| Crystal | Symmetry | Theory | Electron effective mass m* [m_e] |
|---|---|---|---|
| Sr₂SiSe₄ | P2₁/m | ML-r2SCAN+rVV10 | 0.69 |
| Na₃CeBi₂ | P-3m1 | ML-r²SCAN | 1.18 |
| NaIn₄Ag₃Se₄S₄ | I2₁2₁2₁ | ML-r2SCAN+rVV10 | 0.145 |
| C₁₂H₁₀ClCuN₆ | P-1 | ML-r2SCAN+rVV10 | 6.1 |
| RbKHfO₃ | C2/c | ML-r²SCAN | 0.48 |
| Ca₂ErCu₃O₆ | P4/mmm | ML-r²SCAN | 1.03 |
| YClF | P4/nmm | ML-r²SCAN | 1.03 |
| NiP₂S₆ | C2 | ML-r2SCAN+rVV10 | 1.38 |
| Tl₃Cd₂PbF₉ | P-3m1 | ML-r2SCAN+U | 0.82 |
| C₁₆H₁₂CdN₆O₄ | C2/c | ML-r²SCAN | 8.7 |
| Ag₃InHfO₅ | Cm | ML-r2SCAN+rVV10 | 0.49 |
| AgCeO(PO₄) | C2/c | ML-r²SCAN | 48 |
| Mg₅Be₇As₈ | P3m1 | ML-r2SCAN+rVV10 | 0.37 |
| PbZr₂GeO₈ | I-42m | ML-r²SCAN | 0.58 |
| C₂₂H₂₀CoTe₆O₁₀ | P-1 | ML-r2SCAN+rVV10 | 3.5 |
| Mn₂Cd₂ZnS₅ | I-4m2 | ML-r2SCAN+rVV10 | 0.264 |